| Compound | Symmetry | Method | Result |
|---|---|---|---|
| trigonal ZrHf₂C₃ (10-12) | P-3m1 | ML-r2SCAN+rVV10 | surface formation energy 2.04 J/m² |
| monoclinic C₁₀H₁₀N₂S₆Zn | C2/c | ML-DFT-HSE06 | ε_∞ 3.41 |